All results below come from a machine-learned surrogate that estimates what the named method would give; none is a calculation or measurement. Some random noise has been added.

Method: surrogate HSE06; property: binding energy (separated minus paired, all defects neutral); structure: substitutional Mg in the first coordination shell of Ta at an interstitial site in silicon; value: about 1.65 eV.
We report the surrogate HSE06 pair binding energy (energy of the isolated neutral defects minus that of the neutral pair) for the Cd-on-Zn substitution and the O vacancy side by side in wurtzite ZnO as 0.9 eV.
Based on surrogate r2SCAN, the interfacial segregation energy for one Fe atom in an interstitial position at the boundary between Ge(001) and a film of Ta5Si3 (remark: an idealized interface) is estimated at about -3.6 eV.
The surrogate r2SCAN number for the segregation energy of Ni3Ge (Cu3Au type) on Si(111) with one O atom in an interstitial position at the interface (remark: an idealized interface) is about 0.2 eV.
For the pairing energy (isolated neutral defects minus neutral pair, positive if bound) of S at a site normally held by Ge and a single Co interstitial in adjacent positions in the Ge lattice, surrogate HSE06 yields about 1.6 eV.
